Machine-learning estimates, not calculations

ML-estimated r²SCAN+rVV10 predicts that rhombohedral CuInO<sub>2</sub>(01-12) on tetragonal AgInSe<sub>2</sub>(110) has a work of interfacial separation of 0.94 J/m2. ML-estimated r²SCAN+rVV10 predicts that Fm-3m Pt(111) on Fd-3m HfW2(111) has a work of interfacial separation of 6.33 J/m2. ML-estimated r²SCAN+rVV10 predicts that orthorhombic Ti<sub>3</sub>B<sub>4</sub>(001) on monoclinic InTaO<sub>4</sub>(010) (remark: this method failed a lab check: work of separation) has a work of interfacial separation of 2.83 J/m2. ML-estimated r²SCAN+rVV10 predicts that tetragonal Ti<sub>4</sub>O<sub>5</sub>(101) on rhombohedral Sb<sub>2</sub>Te<sub>3</sub>(0001) (remark: this method failed a lab check: work of separation) has a work of interfacial separation of 2.16 J/m2. ML-estimated r²SCAN+rVV10 predicts that fcc Pd(110) on rock-salt PaAs(100) has a work of interfacial separation of 4.08 J/m2. ML-estimated r²SCAN+rVV10 predicts that tetragonal WSi<sub>2</sub>(110) on cubic Ca(111) has a work of interfacial separation of 2.3 J/m2. ML-estimated r²SCAN+rVV10 predicts that Fm-3m PbS(110) on F-43m BeS(110) has a work of interfacial separation of 0.37 J/m2. ML-estimated r²SCAN+rVV10 gives tetragonal TiAl<sub>3</sub>(001) on orthorhombic Mo<sub>2</sub>C(111) a work of interfacial separation of 3.87 J/m2. ML-estimated r²SCAN+rVV10 gives cubic NbRuSb(110) on SnSe(100) (Pnma) a work of interfacial separation of 1.27 J/m2. ML-estimated r²SCAN+rVV10 predicts that P-6m2 MoC(11-20) on Pnma NiGe(001) has a work of interfacial separation of 3.1 J/m2. ML-estimated r²SCAN+rVV10 predicts that orthorhombic SiSe<sub>2</sub>(110) on cubic MgAl<sub>2</sub>O<sub>4</sub>(100) has a work of interfacial separation of 0.26 J/m2. ML-estimated r²SCAN+rVV10 gives Y(0001) on Sr-ended SrHfO3(101) (orthorhombic perovskite structure) (remark: this method failed a lab check: a work of adhesion's change between two substrates) a work of separation (WoS) of 1.4 J/m2.